Estimates for ideal, clean interfaces

When the Ce(111)/NiSi(210) interface is calculated with ML-estimated r2SCAN+rVV10 (remark: this method has passed no lab check, and failed one on pairs that react), the work of separation W_sep is 3.33 J/m².

We ran ML-estimated r2SCAN+rVV10 on MgB2(10-11) on TlBiTe2(10-14) (remark: this method failed a lab check: work of separation) and found that its work of separation W_sep is 1.2 J/m².